| Crystal | Space group | Case | Method | Remark | Result |
|---|---|---|---|---|---|
| AgInGeSiP4 | I-4 | - | ML-r²SCAN | - | energy of formation -0.16 eV per atom |
| In$_{0.25}$Al$_{0.125}$Ga$_{0.625}$As/gallium arsenide, pseudomorphic on In$_{0.875}$Al$_{0.125}$As(001) | - | - | ML-HSE06 + spin-orbit coupling | this method failed a lab check | electron barrier from the first layer into the second 0.00 eV |
| BaSrCe2Te3S3 | P-1 | - | ML-r²SCAN+rVV10 and HSE06 | - | electronic permittivity 7.66 |
| monolayer InSe on Cu(110) | - | - | ML-r²SCAN+rVV10 with HSE06 band edges | this method failed a lab check | electron barrier 0.18 eV |
| Ca$_{0.5}$Pb$_{0.5}$Zr$_{0.5}$Hf$_{0.5}$O$_{3}$/sodium tantalate, pseudomorphic on AgNbO$_{3}$(001) | - | - | an ML model of a dielectric-dependent hybrid + spin-orbit coupling | this method failed a lab check | hole barrier from the first layer into the second 1.30 eV |
| barium(110) in contact with N-terminated ε-TaN-structured tantalum nitride (11−21) | - | - | ML-r²SCAN+rVV10 | this method failed a lab check | work of separation 1.95 J/m² |
| AlSbTeZn | R3m | Eu at the Al position | ML-r²SCAN+rVV10 with HSE06 band edges | further charges may be stable | transition level above valence band (0/-1) 0.79 eV |
| copper ruthenium oxide (Cu$_{2}$RuO$_{5}$) | P2$_{1}$ | - | ML-r²SCAN | - | energy of formation -0.79 eV per atom |